ML estimates for known or invented materials

[ML-DFT (r2SCAN)] CuSi–a-HfO₂ interface, with 7 interfacial O atoms per nm² (remark: a learned potential made the glass; this method failed a lab check): effective work function (EWF) = 4.19 eV
[ML-hybrid DFT (HSE06)] Ca2TiO4 (space group C2): estimated electronic band gap = 4.73 eV
[ML-DFT (r2SCAN)] TiZn2 (space group Imma): ρ(300 K) = 33.9 μΩ-cm
[ML-r2SCAN+rVV10 with HSE06 band edges] LaPd₃ (100)/SrTiO₃ (100) contact (remark: this method failed a lab check): n-SBH = 0.22 eV
[ML-r2SCAN+rVV10] Ge₂TeO (space group Pm, #6) (remark: without LO-TO splitting): highest-frequency Γ mode without LO–TO splitting = 518 cm⁻¹
[ML-DFT (r2SCAN)] PdSr₃Ag₂ (space group C2/m, #12): bulk modulus K = 29.2 GPa
[ML-r2SCAN and r2SCAN+rVV10] Ca₂TeS (space group R3̄m, #166): static relative permittivity = 11.7
[ML-r2SCAN+U and HSE06] Gd₅Mo₂O₁₂ (space group P1, #1): ε_inf = 4.58
[ML-DFT (r2SCAN)] AgZn₃ (space group P6₃/mmc, #194), (101̄0) slab: WF = 4.37 eV
[ML-DFT (r2SCAN)] CoGa(BO₃)₂ (space group R3̄, #148), V_{Ga} (q = 0), Ga-rich: formation energy E_f = 10.02 eV
[ML-r2SCAN+rVV10 with HSE06 band edges] Co₂FeAl (110)/BaWO₄ (001) contact (remark: this method failed a lab check): n-SBH = 1.76 eV
[ML-r2SCAN, quasi-harmonic to first order] Fe₃₉Ni₁₃Bi₉As₃ (space group P1, #1): mean linear thermal expansion coefficient at 300 K from r2SCAN = 13.0 ×10⁻⁶ K⁻¹
[ML-r2SCAN with HSE06 band edges] SnS₂ (space group I4̄2d, #122), S_{Sn} (remark: further charges may be stable): (0/-) defect level above the top of the valence band = 1.93 eV
[ML-DFT (r2SCAN)] Mg₃Ti₄B₆Mo₂ (space group Cmmm, #65): ρ(300 K) = 29.5 μΩ-cm
[an ML model of a dielectric-dependent hybrid with spin–orbit coupling] BiAl₀.₅Sc₀.₅O₃–AgSbS₃ heterointerface, coherently strained to (001)-oriented BiAl₀.₅Sc₀.₅O₃ (remark: this method failed a lab check): valence-band offset (BiAl₀.₅Sc₀.₅O₃ minus AgSbS₃) = 0.37 eV
[ML-DFT (r2SCAN)] crystalline AlTa–a-HfO₂ interface, with 2 interfacial O atoms per nm² (remark: a learned potential made the glass; this method failed a lab check): effective work function (EWF) = 3.80 eV
[ML-r2SCAN with HSE06 band edges] Nb₂Se deposited on c-BN (001) (remark: this method failed a lab check): n-SBH = 3.33 eV
[ML-r2SCAN+rVV10 with HSE06 band edges] F-43m ZnTe(110) on I-42d CdSnP2(100): valence-band offset (ZnTe minus CdSnP₂) = 0.22 eV
[ML-DFT (r2SCAN)] La3TaGa2 (space group P4/mmm): bulk modulus K = 57 GPa
[ML-DFT (r2SCAN)] Ti₃Re (space group Fm3̄m, #225), (111) slab: γ_surf = 2.17 J/m2
[ML-DFT (r2SCAN)] Hf₄AgN₂ (space group Cmcm, #63): ΔEf = -1.14 eV/atom
[ML-HSE06 on a learned potential's paths] Ba₈Sr₂Al₆Ge₃O₂₇ (space group C2/c, #15), vacancy-mediated O self-diffusion, ion charge: -2, path: the easiest: migration barrier Em = 0.90 eV
[ML-r2SCAN+rVV10] non-crystalline Si-Ca-O-N (cation ratio Si:Ca = 87:13, N/(N+O) = 0.29) (remark: a learned potential made the glass): Young's modulus of elasticity = 106 GPa
[ML-DFT (r2SCAN)] crystalline Au₃W–a-Al₂O₃ interface (remark: a learned potential made the glass): unrelaxed Wad = 1.17 J/m2
[ML-r2SCAN+U+rVV10] Mn₄(Sb₃O₆)(OH)₅ (space group P1̄, #2): modulus of elasticity in shear = 17.7 GPa
[ML-DFT (r2SCAN)] a-SiO₂/a-HfO₂ (oxide layer: 75% Pb + 25% Ge) (remark: a learned potential made the glass; this method failed a lab check; the HfO2 is largely crystalline): Vth shift = -0.790 V
[ML-DFT (r2SCAN)] a-SiO₂/a-HfO₂ (oxide layer: 50% Ba + 50% Na) (remark: a learned potential made the glass; this method failed a lab check; the HfO2 is largely crystalline): Vth shift = -1.499 V
[ML-DFT (r2SCAN)] Pt₅ZnAs (space group P4/mmm, #123), (101) slab: WF = 4.94 eV
[ML-DFT (r2SCAN)] Sr₃Ag₂Sn₁₄Ir₆ (space group P3̄m1, #164): modulus of elasticity in shear = 35.7 GPa
[ML-r2SCAN with hybrid band edges] film of a-Ca₂Tb₂O₅ on 4H-SiC (remark: a learned potential made the glass; this method failed a lab check; 4f levels left out): conduction-edge offset (Ca₂Tb₂O₅ relative to 4H-SiC) = -0.43 eV
[ML-hybrid DFT (HSE06)] Li₂MgInF₇ (space group I222, #23): ε_inf = 2.01
[ML-DFT (r2SCAN)] Gd2Fe15Al2 (space group R-3m): modulus of elasticity in shear = 65 GPa